{"compound": "ScTi2O6(IO3)", "space_group": "Pbcm", "system": "Y on Sc's site", "method": "ML-r2SCAN with HSE06 band edges", "remark": "further charges may be stable", "(+1/0) level relative to the valence band maximum [eV]": 0.80}
{"compound": "Al5In5Ga8Sb18", "space_group": "C2", "system": "Ga on Sb's site", "method": "ML-r2SCAN+rVV10 with HSE06 band edges", "remark": "further charges may be stable", "(+1/0) level relative to the valence band maximum [eV]": 0.01}
{"compound": "CaHf2O5", "space_group": "C2/m, monoclinic", "system": "vacancy on the O sublattice (V_{O})", "method": "ML-HSE06", "remark": "further charges may be stable", "(+1/0) level relative to the valence band maximum [eV]": 4.50}
{"compound": "Mg2GaIN4", "space_group": "Pmn21, orthorhombic", "system": "vanadium dopant on a Mg site", "method": "ML-HSE06", "remark": "further charges may be stable", "(+1/0) level relative to the valence band maximum [eV]": 2.47}